germanium diselenide (GeSe2) (space group P21/c), antimony at the germanium position, at the allowed chemical potentials that minimize its formation energy | ML-r²SCAN+rVV10 with HSE06 band edges (remark: further charges may be stable) | defect formation energy with EF halfway between the VBM and CBM 0.98 eV
SrLuIO6 (space group P312) | ML-HSE06 | estimated Eg 4.33 eV
V3Ni6Al (space group P21/m), (001) surface | an ML model of the study of adsorption in HSE06+D4 (starting from r²SCAN's structures) | adsorption energy E_ads of OH calculated using HSE06 with the D4 dispersion correction -0.88 eV
ML zirconium disulfide on a niobium nitride (100) electrode | ML-r²SCAN+rVV10 with HSE06 band edges (remark: this method failed a lab check) | ΦBn 0.33 eV
LaGe on AlSb(110) | ML-r2SCAN | interfacial energy γ -0.11 J/m2
a-ZrO2-Ga2O3-CaO (molar ratio 64.7:17.6:17.6) | ML-r2SCAN (remark: a learned potential made the glass) | DC dielectric constant 18.2
K3Zr9RhO9 (space group C2/m) | ML-r2SCAN | estimated Eg 0.00 eV
CuSnPS (space group R3m), neutral copper monovacancy, at the Cu-rich extreme | ML-r2SCAN | formation energy 0.62 eV